Machine-learning estimates, not calculations

GaPO4 (10-10) on LaCuOSe (100) | estimated r2SCAN+rVV10 | interface separation energy: 0.7 J/m2
SrSn (010) on Rh2P (111) | estimated r2SCAN+rVV10 | interface separation energy: 1.6 J/m2
Ti2GaN (0001) on Ni2Ge (001) | estimated r2SCAN+rVV10 | interface separation energy: 5 J/m2
Pt2Ge3 (100) on Mo3Si (111) | estimated r2SCAN+rVV10 | interface separation energy: 4.1 J/m2
KF (100) on HfSe3 (101) | estimated r2SCAN+rVV10 | interface separation energy: 0.2 J/m2
NbB2 (11-20) on Ir (111) | estimated r2SCAN+rVV10 | interface separation energy: 4.7 J/m2
TiAl3 (001) on Y3TaO7 (010) | estimated r2SCAN+rVV10 (remark: this method failed a lab check: work of separation) | interface separation energy: 1.2 J/m2
BaNbO3 (100) on Ti2GaN (0001) | estimated r2SCAN+rVV10 | interface separation energy: 2.8 J/m2
Fm-3m Ir(100) on Pm-3m NdZn(100) | estimated r2SCAN+rVV10 | interface separation energy: 4.7 J/m2
PdGa (111) on NiAl (111) | estimated r2SCAN+rVV10 | interface separation energy: 4 J/m2
WC (11-20) on BiGaO3 (100) | estimated r2SCAN+rVV10 (remark: this method failed a lab check: work of separation) | interface separation energy: 2.7 J/m2
Sc2C (01-11) on Rb2S (110) | estimated r2SCAN+rVV10 (remark: this method failed a lab check: work of separation) | interface separation energy: 0.8 J/m2
LaPd3 (100) on PdTe2 (0001) | estimated r2SCAN+rVV10 | interface separation energy: 2 J/m2
R-3c TeO3(01-12) on C2/c Nb2O5(111) | estimated r2SCAN+rVV10 | interface separation energy: 1.2 J/m2
ScPd3 (110) on In (101) | estimated r2SCAN+rVV10 | interface separation energy: 3 J/m2
Nb4AlC3 (0001) on hexagonal GaN (0001)A | estimated r2SCAN+rVV10 (remark: this method failed a lab check: work of separation) | interface separation energy: 4.3 J/m2
Mo (110) coating on NiGe (011) | estimated r2SCAN+rVV10 (remark: this method has passed no lab check, and failed one on pairs that react) | work of interfacial separation per unit area: 3.4 J/m2
AlSb (100) on Cs2HgO2 (001) | estimated r2SCAN+rVV10 | interface separation energy: 0.9 J/m2
Si2N2O (100) on Ba3V2O8 (0001) | estimated r2SCAN+rVV10 | interface separation energy: 0.8 J/m2
Pnma GdAlO3(001) on C2/c LiTa3O8(110) | estimated r2SCAN+rVV10 | interface separation energy: 1.9 J/m2
Pm-3m MgPd(100) on Pnnm Zr2Se(010) | estimated r2SCAN+rVV10 | interface separation energy: 3 J/m2
PrMg (100) on SmRh (100) | estimated r2SCAN+rVV10 | interface separation energy: 3.1 J/m2
SiTe2 (01-11) on cubic La (100) | estimated r2SCAN+rVV10 | interface separation energy: 2.5 J/m2
Ni3S2 (21-31) on WC (11-20) | estimated r2SCAN+rVV10 | interface separation energy: 2.5 J/m2
K (111) on TaO2 (100) | estimated r2SCAN+rVV10 | interface separation energy: 1 J/m2
TiSi2 (001) (Fddd) on Au (110) | estimated r2SCAN+rVV10 | interface separation energy: 2.7 J/m2
Fm-3m PrH2(111) on P21/m TaSe3(001) | estimated r2SCAN+rVV10 | interface separation energy: 1.5 J/m2
Ta3B2 (100) on Ag3Sn (001) | estimated r2SCAN+rVV10 | interface separation energy: 2.6 J/m2
Os (0001) coating on TiC (110) | estimated r2SCAN+rVV10 (remark: this method has passed no lab check, and failed one on pairs that react) | work of interfacial separation per unit area: 5.4 J/m2
Li (110) coating on WSi2 (101) | estimated r2SCAN+rVV10 (remark: this method has passed no lab check, and failed one on pairs that react) | work of interfacial separation per unit area: 2.3 J/m2
Ir (100) on LuMg (111) | estimated r2SCAN+rVV10 | interface separation energy: 4.9 J/m2
LiGa (110) on RbO (011) | estimated r2SCAN+rVV10 (remark: this method failed a lab check: work of separation) | interface separation energy: 0.5 J/m2